{"compound": "Dy2CrIr3", "space_group": "P63/mmc", "method": "ML-r²SCAN", "Drude plasma frequency [eV]": 2.62}
{"compound": "Y₄RhAl₃", "space_group": "Pmm2", "method": "ML-r²SCAN", "predicted band gap [eV]": 0.00}
{"compound": "SrSb₂Te₄", "space_group": "I4/mmm", "method": "ML-r²SCAN", "formation enthalpy [eV per atom]": -0.55}
{"compound": "Sc4MoW3O16F4", "space_group": "Cc", "method": "ML-r²SCAN", "bulk elastic modulus [GPa]": 85}
{"compound": "Hf₅Nb₇Zn₂S₂₀", "space_group": "P6₃/mcm", "method": "ML-r²SCAN", "bulk elastic modulus [GPa]": 83}
{"compound": "SrTiO₃(100) with a MgF₂(101) overlayer, fit 2", "method": "ML-r2SCAN+rVV10", "remark": "this method failed a lab check", "interfacial work of separation [J/m2]": 1.06}
{"compound": "CuInSe₂(101)/AgScO₂(0001)", "method": "ML-r2SCAN+rVV10 with HSE06 band edges", "valence band offset (CuInSe₂ relative to AgScO₂) [eV]": 0.63}
{"compound": "P-4m2 InGaSb2(100) [zincblende (110)] on Fm-3m HfO2(111)", "method": "ML-r2SCAN+rVV10 with HSE06 band edges", "valence band offset (InGaSb₂ relative to HfO₂) [eV]": 3.66}
{"compound": "SnGeTe₂", "space_group": "R3m", "system": "substitutional Cr on the Sn site", "method": "ML-DD-RSH-CAM", "remark": "further charges may be stable", "trap level E_t − E_v (0/-1) [eV]": 0.07}
{"compound": "RhSbF6", "space_group": "Fm-3m", "method": "ML-r²SCAN", "predicted band gap [eV]": 1.66}
{"compound": "TaCrIr₆", "space_group": "P6̄m2", "method": "ML-r²SCAN", "formation enthalpy [eV per atom]": -0.46}
{"compound": "Ir", "space_group": "Fm3̄m", "system": "gallium dissolved at low concentration", "method": "ML-r²SCAN", "solution energy relative to the elemental solute [eV]": -0.46}
{"compound": "Mg₂CdSb₂", "space_group": "P4₂/nmc", "method": "ML-r2SCAN+rVV10", "formation enthalpy [eV per atom]": -0.33}
{"compound": "Co3FeO6", "space_group": "C2/m", "method": "ML-HSE06", "predicted band gap [eV]": 2.89}
{"compound": "Ge", "space_group": "Im3̄m", "system": "palladium dissolved at low concentration", "method": "ML-r²SCAN", "solution energy relative to the elemental solute [eV]": -0.34}
{"compound": "TlB2TeAuS3", "space_group": "C2", "system": "I on Te's site", "method": "ML-HSE06", "remark": "further charges may be stable", "trap level E_t − E_v (+1/0) [eV]": 1.42}